Surrogate-model predictions (not first-principles results).

Crystal, Space group, System, Method, Remark, Result
C (001) (diamond structure)–Rh (001) interface, -, -, ML-r2SCAN+rVV10, this method failed a lab check, interface separation energy 4.29 J m⁻²
amorphous Si58B19Ca12Al11 oxynitride with 28% N, -, -, ML-r2SCAN+rVV10, a learned potential made the glass, energy of formation ΔEf -2.39 eV atom⁻¹
rhombohedral TlBa2F5(0001) slab, R3m, -, ML-r2SCAN+rVV10, -, E_surf 0.23 J m⁻²
Ti(0001) on BaO-ended BaZrO3(001) (cubic perovskite structure), -, -, ML-r2SCAN+rVV10, this method failed a lab check, interface separation energy 1.42 J m⁻²
amorphous Ni75P17Fe8, -, -, ML-DFT (r2SCAN), a learned potential made the glass, energy of formation ΔEf -0.19 eV atom⁻¹
hexagonal MgCu2, P63/mmc, "Cu–Mg exchange defect, charge: 0", ML-DFT (r2SCAN), -, energy cost of swapping two nearby atoms 1.06 eV
triclinic K14I3Br3O4, P1, -, ML-r2SCAN+rVV10, -, ΔHf -1.51 eV atom⁻¹
orthorhombic CaBe(CO3)2, C2221, -, ML-DFT (r2SCAN), -, bulk modulus K 89 GPa
monoclinic HgCuFe(AsO4)2, P21/c, -, ML-r2SCAN+U, -, G 34.3 GPa
orthorhombic LaRhBiSb(1 5 0) slab, C2221, -, ML-r2SCAN+rVV10, -, WF 3.87 eV
hexagonal ZrTaMnFeB8(11-24) slab, P6/mmm, -, ML-DFT (r2SCAN), -, WF 4.40 eV
LiPt3O6, Pnma, (121) surface, ML-RPBE, -, Cl adsorption energy (RPBE) -0.30 eV